# Output of a DFT surrogate for materials that may not exist (not simulated directly)

ML-r²SCAN + spin-orbit coupling run on Gd2YHO3ClF (P-3m1) finished: spin-splitting energy ΔE (VB) = 0.00 meV
ML-r²SCAN + spin-orbit coupling run on Sr3TaP3O (Pnma, orthorhombic) finished: spin-splitting energy ΔE (VB) = 0.00 meV
ML-r²SCAN + spin-orbit coupling run on SrCuCeSeS2 (Cmcm, orthorhombic) finished: spin-splitting energy ΔE (VB) = 0.01 meV
ML-r²SCAN + spin-orbit coupling run on Ti4H6N4O4 (P-1, triclinic) finished: spin-splitting energy ΔE (VB) = 0.00 meV
ML-r²SCAN + spin-orbit coupling run on Sr3Te4 (C2/m, monoclinic) finished: spin-splitting energy ΔE (VB) = 0.00 meV
ML-r²SCAN + spin-orbit coupling run on InSc3N4 (P-43m, cubic) finished: spin-splitting energy ΔE (VB) = 0.05 meV
ML-r²SCAN + spin-orbit coupling run on RbHgCl2F (P2_1/m, monoclinic) finished: spin-splitting energy ΔE (VB) = 0.00 meV
ML-r²SCAN + spin-orbit coupling run on Sn3H5N7O5 (P2_1, monoclinic) finished: spin-splitting energy ΔE (VB) = 0.36 meV
ML-r²SCAN + spin-orbit coupling run on RbZn4(PO4)3 (Pccn) finished: spin-splitting energy ΔE (VB) = 0.00 meV
ML-r²SCAN + spin-orbit coupling run on Pd(SeO4)2 (C2/m, monoclinic) finished: spin-splitting energy ΔE (VB) = 0.00 meV
ML-r²SCAN + spin-orbit coupling run on K4CaBi2 (C222_1, orthorhombic) finished: spin-splitting energy ΔE (VB) = 5.46 meV
ML-r²SCAN + spin-orbit coupling run on C7H13BrO2 (P-1, triclinic) finished: spin-splitting energy ΔE (VB) = 0.00 meV
ML-r²SCAN + spin-orbit coupling run on NiSnSe3 (C2/m) finished: spin-splitting energy ΔE (VB) = 0.00 meV
ML-r²SCAN + spin-orbit coupling run on Ba2MgAsP (C2/m) finished: spin-splitting energy ΔE (VB) = 0.00 meV
ML-r²SCAN + spin-orbit coupling run on C11H15ClO3 (P-1, triclinic) finished: spin-splitting energy ΔE (VB) = 0.00 meV
ML-r²SCAN + spin-orbit coupling run on SnBrF (Pnma) finished: spin-splitting energy ΔE (VB) = 0.00 meV
ML-r²SCAN + spin-orbit coupling run on Mg3B7O13F (P2_1/c, monoclinic) finished: spin-splitting energy ΔE (VB) = 0.00 meV
ML-r²SCAN + spin-orbit coupling run on Tl3Y2ScSe6 (C2/m) finished: spin-splitting energy ΔE (VB) = 0.00 meV
ML-r²SCAN + spin-orbit coupling run on SrPbBr2F2 (P4mm) finished: spin-splitting energy ΔE (VB) = 24.56 meV
ML-r²SCAN + spin-orbit coupling run on K2LuBS4 (I-42m) finished: spin-splitting energy ΔE (VB) = 0.02 meV
ML-r²SCAN + spin-orbit coupling run on SrLaAuSe3 (Cmcm, orthorhombic) finished: spin-splitting energy ΔE (VB) = 0.00 meV
ML-r²SCAN + spin-orbit coupling run on K3Lu2ScSe6 (C2/m, monoclinic) finished: spin-splitting energy ΔE (VB) = 0.00 meV
ML-r²SCAN + spin-orbit coupling run on YSeS (C2/m, monoclinic) finished: spin-splitting energy ΔE (VB) = 0.00 meV
ML-r²SCAN + spin-orbit coupling run on K7Se2I5O14F2 (I-42d, tetragonal) finished: spin-splitting energy ΔE (VB) = 0.09 meV